Estimates for ideal, clean interfaces

[surrogate r²SCAN+rVV10] SrSi₆N₈(100) covered by Sr₄As₂O(001): interfacial work of separation = 2 J m⁻²
[surrogate r²SCAN+rVV10] Ti₂O₃(0001) covered by Re(0001): interfacial work of separation = 2.4 J m⁻²
[surrogate r²SCAN+rVV10] SrHfO₃(010) covered by Ag₂F(101̄0) (remark: this method failed a lab check: work of separation): interfacial work of separation = 1.7 J m⁻²
[surrogate r²SCAN+rVV10] NbB(001) covered by NbAu₂(101̄0): interfacial work of separation = 5.2 J m⁻²
[surrogate r²SCAN+rVV10] FeAl₃Si₂(100) covered by NiSb(101̄1): interfacial work of separation = 2.6 J m⁻²
[surrogate r²SCAN+rVV10] CoF₂(100) covered by Se(101̄0): interfacial work of separation = 0.3 J m⁻²
[surrogate r²SCAN+rVV10] tetragonal HfO₂(100) covered by PdCu₃(100) (remark: this method failed a lab check: work of separation): interfacial work of separation = 1.5 J m⁻²
[surrogate r²SCAN+rVV10] ScAlN₂(100) [wurtzite (11-20)] covered by FeAs₂(010): interfacial work of separation = 1.5 J m⁻²
[surrogate r²SCAN+rVV10] Si-terminated W5Si3-structured Mo₅Si₃(110) with a NiAl(110) overlayer (remark: this method has passed no lab check, and failed one on pairs that react): interfacial work of separation = 2.8 J m⁻²
[surrogate r²SCAN+rVV10] cubic CdS(100) covered by Ti₃InN(100) (remark: this method failed a lab check: work of separation): interfacial work of separation = 2.6 J m⁻²
[surrogate r²SCAN+rVV10] P-6m2 WC(10-10) on F-43m InSb(110) (remark: this method failed a lab check: work of separation): interfacial work of separation = 1.3 J m⁻²
[surrogate r²SCAN+rVV10] PrCd(100) covered by YB₁₂(100): interfacial work of separation = 3.3 J m⁻²
[surrogate r²SCAN+rVV10] Cmcm TaB(010) on I4/mcm W5Si3(110): interfacial work of separation = 5.2 J m⁻²
[surrogate r²SCAN+rVV10] I4/mcm Mo5Si3(100) on I4/mmm Mn2Au(001): interfacial work of separation = 4.2 J m⁻²
[surrogate r²SCAN+rVV10] P6222 TaGe2(10-10) on Cmcm NiB(010): interfacial work of separation = 2.6 J m⁻²
[surrogate r²SCAN+rVV10] Ta₄AlC₃(0001) covered by CoPt(001): interfacial work of separation = 5.8 J m⁻²
[surrogate r²SCAN+rVV10] SrTl(110) covered by Fe₂B(101): interfacial work of separation = 1.9 J m⁻²
[surrogate r²SCAN+rVV10] Co₂FeSi(111) covered by ScTe(101̄0): interfacial work of separation = 2.1 J m⁻²
[surrogate r²SCAN+rVV10] Sr₂Ru₃O₁₀(101̄) covered by YGe₃(010): interfacial work of separation = 4.5 J m⁻²
[surrogate r²SCAN+rVV10] InGaSb₂(001) [zincblende (100)] covered by TbMg(111) (remark: this method failed a lab check: work of separation): interfacial work of separation = 2.4 J m⁻²
[surrogate r²SCAN+rVV10] PbS(110) covered by SrMg(110) (remark: this method failed a lab check: work of separation): interfacial work of separation = 1.3 J m⁻²
[surrogate r²SCAN+rVV10] Sb₂Te₂Se(0001) covered by KSmS₂(0001): interfacial work of separation = 0.3 J m⁻²
[surrogate r²SCAN+rVV10] P4/mmm NbRu(101) on Pm-3m ScAl3(100): interfacial work of separation = 3.8 J m⁻²
[surrogate r²SCAN+rVV10] Pnma Pd3B(010) on Pna21 BeSiN2(100) (remark: this method failed a lab check: work of separation): interfacial work of separation = 2.5 J m⁻²
[surrogate r²SCAN+rVV10] tungsten carbide-structured MoC(101̄0) with a Pb(001) overlayer (remark: this method has passed no lab check, and failed one on pairs that react): interfacial work of separation = 1.5 J m⁻²
[surrogate r²SCAN+rVV10] Y₂BiO₂(103) covered by NiB(110): interfacial work of separation = 1.9 J m⁻²
[surrogate r²SCAN+rVV10] Ir₃Si₄(100) covered by Mo(100): interfacial work of separation = 5.1 J m⁻²
[surrogate r²SCAN+rVV10] Ti₈C₅(0001) covered by LaRh₂(111): interfacial work of separation = 3.2 J m⁻²
[surrogate r²SCAN+rVV10] rutile-structured RuO₂(100) with a Ga(010) overlayer (remark: this method has passed no lab check, and failed one on pairs that react): interfacial work of separation = 2.5 J m⁻²
[surrogate r²SCAN+rVV10] Ir(001) on Sr2TiO4(001) (K2NiF4 structure) (remark: this method failed a lab check: a work of adhesion's change between two substrates): interfacial work of separation = 1.3 J m⁻²
[surrogate r²SCAN+rVV10] Im-3m Nb(111) on P63/mmc Sm(0001): interfacial work of separation = 3 J m⁻²
[surrogate r²SCAN+rVV10] Ca(100) covered by Ti₂GaN(0001): interfacial work of separation = 2.2 J m⁻²